Output of a DFT surrogate for known or invented materials (not first-principles results).

When triclinic BeGeSiO5 in P-1 is calculated with ML-r2SCAN, the net spin moment is 0.00 μ_B/atom.
When tetragonal MnTiW2 in P4_2/mmc is calculated with ML-r2SCAN, the net spin moment is 0.00 μ_B/atom.